Estimated by a model fitted to DFT

ML-r2SCAN+rVV10 gives hexagonal Ti(0001) on a hexagonal YB2(10-11) substrate a work of interfacial separation of 3.56 J/m2.
ML-r2SCAN+rVV10 predicts that 3C-Ag(100) on a cubic Fe3O4(100) substrate has a work of interfacial separation of 1.32 J/m2.
ML-r2SCAN+rVV10 predicts that hexagonal Nb5N6(10-10) on a cubic MgSe(100) substrate (remark: this method failed a lab check: work of separation) has a work of interfacial separation of 1.47 J/m2.
ML-r2SCAN+rVV10 predicts that bct In(101) on a bcc Cr(110) substrate has a work of interfacial separation of 2.38 J/m2.
ML-r2SCAN+rVV10 predicts that hexagonal Pt2Si3(0001) on a hexagonal LiPd(0001) substrate has a work of interfacial separation of 3.12 J/m2.
ML-r2SCAN+rVV10 predicts that hexagonal TiB2(10-11) on a cubic InAs(111)A substrate (remark: this method failed a lab check: work of separation) has a work of interfacial separation of 1.47 J/m2.
ML-r2SCAN+rVV10 predicts that α-Co2Si(100) on a cubic Sr3SnO(110) substrate has a work of interfacial separation of 1.76 J/m2.
ML-r2SCAN+rVV10 predicts that cubic Si(100) on a cubic BeSe(100) substrate has a work of interfacial separation of 1.08 J/m2.
ML-r2SCAN+rVV10 predicts that orthorhombic Ti9Se2(010) on an orthorhombic MgGeN2(100) substrate (remark: this method failed a lab check: work of separation) has a work of interfacial separation of 2.21 J/m2.
ML-r2SCAN+rVV10 predicts that tetragonal Ta2Ni(101) on a hexagonal SrP(10-10) substrate (remark: this method failed a lab check: work of separation) has a work of interfacial separation of 2.92 J/m2.
ML-r2SCAN+rVV10 predicts that L12 VRh3(100) on a cubic LaSe(100) substrate has a work of interfacial separation of 2.64 J/m2.
ML-r2SCAN+rVV10 gives Pnnm CuSe2(010) on P4/mbm KAlF4(102) (remark: this method failed a lab check: work of separation) a work of interfacial separation of 0.23 J/m2.
ML-r2SCAN+rVV10 gives cubic ErNiSb(110) on a cubic CuI(110) substrate a work of interfacial separation of 1.48 J/m2.
ML-r2SCAN+rVV10 predicts that cubic antiperovskite Na3OCl(110) on a hexagonal GaS(0001) substrate has a work of interfacial separation of 0.3 J/m2.
ML-r2SCAN+rVV10 predicts that Cmcm YGe(010) on Pa-3 PdAs2(110) has a work of interfacial separation of 2.18 J/m2.
ML-r2SCAN+rVV10 gives face-centered cubic Rh(110) on a trigonal AgScSe2(10-10) substrate (remark: this method failed a lab check: work of separation) a work of interfacial separation of 2.21 J/m2.
ML-r2SCAN+rVV10 predicts that Fm-3m Rh(111) on P63/mmc Na3As(0001) (remark: this method failed a lab check: work of separation) has a work of interfacial separation of 1.47 J/m2.
ML-r2SCAN+rVV10 predicts that hexagonal close-packed Lu(0001) on a MgCu2-type YPt2(111) substrate has a work of interfacial separation of 4.18 J/m2.
ML-r2SCAN+rVV10 gives orthorhombic HfSi(001) on an orthorhombic Rb2Se3(110) substrate (remark: this method failed a lab check: work of separation) a work of interfacial separation of 1.26 J/m2.
ML-r2SCAN+rVV10 gives I4/mcm Ta2Ni(101) on Pm-3m ScPt3(100) a work of interfacial separation of 5.08 J/m2.
ML-r2SCAN+rVV10 predicts that tetragonal ZrH2(101) on a tetragonal Cu2CdGeSe4(001) substrate (remark: this method failed a lab check: work of separation) has a work of interfacial separation of 1.02 J/m2.
ML-r2SCAN+rVV10 gives kesterite-type Cu2ZnSnS4(100) on a B2 TlCl(100) substrate a work of interfacial separation of 0.24 J/m2.
ML-r2SCAN+rVV10 gives rhombohedral Th3N4(0001) on a hexagonal YCuO2(10-10) substrate a work of interfacial separation of 1.56 J/m2.
ML-r2SCAN+rVV10 gives the Ca(001)/Ta-terminated TaB2(0001) interface (remark: this method has passed no lab check, and failed one on pairs that react) a work of separation (WoS) of 2.06 J/m2.